Estimated by a model fitted to DFT

At the ML-estimated HSE06 level, a complex of substitutional Se on the O site and Sn substituting for Hf at nearest-neighbour separation in monoclinic HfO2 (remark: shallow levels aren't counted) shows a (+4/+2) level measured from the valence band maximum of 1.21 eV.
According to estimated HSE06, a Li_i interstitial beside Ga replacing an Al atom in α-Al2O3 has a reaction energy gain for Ga_Al(0) + Li_i(+1) → Ga_Al–Li_i(+1) of 0.06 eV.